Properties predicted by machine learning (not simulated directly)

At the ML-r2SCAN+rVV10 level, amorphous Al22.1Ba7.6Si6.8La3.6O59.8 (remark: a learned potential made the glass) shows an energy of formation ΔEf of -3.27 eV/atom.

According to ML-DFT (r2SCAN), amorphous Ta55Ba45 (remark: a learned potential made the glass) has an energy of formation ΔEf of 0.21 eV/atom.

According to ML-r2SCAN+rVV10, amorphous zirconium-gallium-sulfur (46 at.% Zr, 32 at.% Ga and 22 at.% S) (remark: a learned potential made the glass) has an energy of formation ΔEf of -0.87 eV/atom.

At the ML-r2SCAN+rVV10 level, amorphous molybdenum-tellurium (22 at.% Mo and 78 at.% Te) (remark: a learned potential made the glass) shows an energy of formation ΔEf of -0.09 eV/atom.